Estimated by a model fitted to DFT

estimated r2SCAN+rVV10 predicts that cubic PbSe(100) on a tetragonal Cu<sub>2</sub>CdSiTe<sub>4</sub>(001) substrate has a separation work of 0.51 J/m2.
estimated r2SCAN+rVV10 predicts that orthorhombic Na<sub>2</sub>PtO<sub>2</sub>(001) on a cubic RuSi(100) substrate has a separation work of 1.1 J/m2.
estimated r2SCAN+rVV10 predicts that AuCu3-type TmIn<sub>3</sub>(110) on a tetragonal TiH<sub>2</sub>(101) substrate has a separation work of 1.57 J/m2.
estimated r2SCAN+rVV10 predicts that D03 Fe<sub>3</sub>Al(100) on a hexagonal ScB<sub>2</sub>(11-20) substrate has a separation work of 4.36 J/m2.
estimated r2SCAN+rVV10 predicts that rhombohedral Y<sub>2</sub>C(10-14) on a bcc Nb(100) substrate has a separation work of 2.51 J/m2.
estimated r2SCAN+rVV10 predicts that tetragonal BaNb<sub>4</sub>O<sub>6</sub>(001) on a cubic SiC<sub>2</sub>N<sub>4</sub>(100) substrate (remark: this method failed a lab check: work of separation) has a separation work of 1.33 J/m2.
estimated r2SCAN+rVV10 gives fcc Cu(100) on an orthorhombic SrZrO<sub>3</sub>(001) substrate (remark: this method failed a lab check: work of separation) a separation work of 1.18 J/m2.
estimated r2SCAN+rVV10 gives tetragonal AgYTe<sub>2</sub>(001) on a cubic RbCl(100) substrate a separation work of 0.31 J/m2.
estimated r2SCAN+rVV10 gives hexagonal C(0001) on a tetragonal Nb<sub>4</sub>O<sub>5</sub>(201) substrate a separation work of 0.37 J/m2.
estimated r2SCAN+rVV10 predicts that B2 TiRe(110) on a tetragonal CuAl<sub>2</sub>(211) substrate has a separation work of 4.13 J/m2.
estimated r2SCAN+rVV10 predicts that P6/mmm YSi2(10-10) on Pm-3m Ti3AlN(100) has a separation work of 3.6 J/m2.
estimated r2SCAN+rVV10 gives wolframite InNbO<sub>4</sub>(11-1) on an orthorhombic InOF(011) substrate a separation work of 1.66 J/m2.
estimated r2SCAN+rVV10 predicts that cubic SrPd<sub>2</sub>(111) on a cubic V<sub>3</sub>Ge(110) substrate has a separation work of 2.74 J/m2.
estimated r2SCAN+rVV10 gives L12 CuAu<sub>3</sub>(100) on a tetragonal NdOBr(001) substrate (remark: this method failed a lab check: work of separation) a separation work of 0.53 J/m2.
estimated r2SCAN+rVV10 predicts that monoclinic Cu<sub>2</sub>GeS<sub>3</sub>(010) on a cubic CsAu(110) substrate has a separation work of 0.94 J/m2.
estimated r2SCAN+rVV10 predicts that a Cu(001)/spinel-structured MgGa<sub>2</sub>O<sub>4</sub>(001) stack (remark: this method failed a lab check: a work of adhesion's change between two substrates) has an ideal work of separation (W<sub>sep</sub>) of 0.95 J/m2.